Values estimated by a neural network for possibly hypothetical materials

We ran ML-r2SCAN+rVV10 on cubic Rb₂S (111) with an orthorhombic RuP₂ (010) overlayer (remark: this method failed a lab check) and found that its work of separation W_sep is 0.34 J/m2.
We ran ML-DFT-PBEsol on CaZn2Al2N2 (P-3m1) and found that its resistivity ρ at 300 K is 16.9 micro-ohm cm.
When the junction between GaP₁₋ₓSbₓ (x = 0.5) and Al₀.₄₃₇₅Ga₀.₅₆₂₅As₀.₆₂₅Sb₀.₃₇₅, coherently strained to (001)-oriented GaAs is calculated with ML-HSE06 + SOC (remark: this method failed a lab check), the barrier height for electrons going from GaP₀.₅Sb₀.₅ to Al₀.₄₃₇₅Ga₀.₅₆₂₅As₀.₆₂₅Sb₀.₃₇₅ is -0.02 eV.
We ran ML-DFT-r2SCAN on Y₄Sc₆Zn₅Fe₅ (#13) and found that its plasma energy ħω_p is 1.76 eV.
We ran ML-DFT-r2SCAN on SrPb2NdAlTi3O12 (C2/c) and found that its hole mass is 1.27 m₀.
We ran an ML model of a learned potential on amorphous Ga9Al7As65Se19 and found that its density is 4.51 g cm⁻³.
When BaSi2PN5 (P212121) is calculated with ML-r2SCAN+rVV10, the me* is 0.97 m₀.
When Mn on the Li site in K₂Na₂LiIn₂AgAs₄ (#2) is calculated with ML-DFT-HSE06 (remark: further charges may be stable), the (0/+) charge transition level above the VBM is 0.82 eV.
When the junction between In₀.₈₁₂₅Al₀.₁₈₇₅As₀.₈₇₅Sb₀.₁₂₅ and Al₀.₀₆₂₅Ga₀.₉₃₇₅As₀.₂₅Sb₀.₇₅, coherently strained to (001)-oriented GaSb is calculated with ML-HSE06 + SOC (remark: this method failed a lab check), the barrier height for holes going from In₀.₈₁₂₅Al₀.₁₈₇₅As₀.₈₇₅Sb₀.₁₂₅ to Al₀.₀₆₂₅Ga₀.₉₃₇₅As₀.₂₅Sb₀.₇₅ is -0.45 eV.
When the NaLaAlFeS₆ (101̄) surface (#11) (from the bulk band edges) is calculated with ML-DFT-r2SCAN, the ionization potential is 5.14 eV.
We ran ML-DFT-r2SCAN on K₂Mg₂Ti₂O₇ (#162) and found that its formation energy is -2.90 eV/atom.
When AgMgBr₃ (#162) is calculated with ML-r2SCAN+rVV10, the formation energy is -1.17 eV/atom.
When Al₂V₂S₅ (#166) (temp. 300 K) is calculated with ML-r2SCAN+rVV10, the phonon thermal conductivity of the isotopically pure crystal is 20.0 W/mK.
When antifluorite Na₂Te (111) contacted by tetragonal Ta₂B (101) is calculated with ML-r2SCAN+rVV10 with HSE06 band edges (remark: this method failed a lab check), the n-type SBH is 0.18 eV.
When Fe on Ga's site in InGaAlSb3 (Imm2) is calculated with ML-DFT-HSE06 (remark: further charges may be stable), the (0/+) charge transition level above the VBM is 0.01 eV.
We ran ML-DFT-HSE06 on the (11-2) surface of RaMg2FeSb2As4 (P-1) (from the bulk band edges) and found that its ionization potential is 4.48 eV.